Approximate values from a learned model for known or invented materials.

Compound, Theory, Remark, ΔE_form [eV per atom]
amorphous Sb21Ge7P64Te8, ML-r²SCAN+rVV10, a learned potential made the glass, 0.11
Mg11S89 glass (at.%), ML-r²SCAN+rVV10, a learned potential made the glass, -0.19
Al0.5Si0.5O0.418N0.888 glass, ML-r²SCAN+rVV10, a learned potential made the glass, -1.77
amorphous Al2O3-P2O5-HfO2 (molar ratio 41.2:34.2:24.6), ML-r²SCAN+rVV10, a learned potential made the glass, -2.99
(Y2O3)0.379(HfO2)0.372(ZrO2)0.248 glass, ML-r²SCAN+rVV10, a learned potential made the glass, -3.77
(Ta2O5)0.439(ZrO2)0.46(BaO)0.101 glass, ML-r²SCAN+rVV10, a learned potential made the glass, -3.26
"Ni26Si23P19H32 glass (at.%, mass density 2.051 g cm⁻³)", ML-r²SCAN+rVV10, a learned potential made the glass, -0.07
amorphous Ge18As16Se42S24, ML-r²SCAN+rVV10, a learned potential made the glass, -0.14
(Y2O3)0.22(MgO)0.317(ZrO2)0.268(SiO2)0.195 glass, ML-r²SCAN+rVV10, a learned potential made the glass, -3.47
As7Te54Se3S36 glass (at.%), ML-r²SCAN+rVV10, a learned potential made the glass, 0.11
(ZnO)0.51(GeO2)0.34(SiO2)0.15 glass, ML-r²SCAN+rVV10, a learned potential made the glass, -1.89
Sc52Sn3As23S22 glass (at.%), ML-r²SCAN+rVV10, a learned potential made the glass, -1.39
amorphous Si69Bi31 oxynitride with 31% N, ML-r²SCAN+rVV10, a learned potential made the glass, -1.97
amorphous Zr47La37Hf16 oxide, ML-r²SCAN+rVV10, a learned potential made the glass, -3.74
(SiO2)0.492(HfO2)0.461(P2O5)0.047 glass, ML-r²SCAN+rVV10, a learned potential made the glass, -3.20
Ga0.92Si0.08O1.278N0.174 glass, ML-r²SCAN+rVV10, a learned potential made the glass, -1.91
amorphous Fe64B21Nb15, ML-r²SCAN, a learned potential made the glass, 0.01
non-crystalline W48Ni41B11 (at.%), ML-r²SCAN, a learned potential made the glass, 0.15
amorphous In76Zr24 oxynitride with 80% N, ML-r²SCAN+rVV10, a learned potential made the glass, -0.96
Ba30Te44Se26 glass (at.%), ML-r²SCAN+rVV10, a learned potential made the glass, -0.89
Si0.77La0.23O1.667N0.145 glass, ML-r²SCAN+rVV10, a learned potential made the glass, -2.99
(In2O3)0.709(TeO2)0.291 glass, ML-r²SCAN+rVV10, a learned potential made the glass, -1.73
amorphous Sn80Zn17Hf3 oxide, ML-r²SCAN+rVV10, a learned potential made the glass, -1.78
(Al2O3)0.323(B2O3)0.215(SiO2)0.338(ZnO)0.123 glass, ML-r²SCAN+rVV10, a learned potential made the glass, -2.84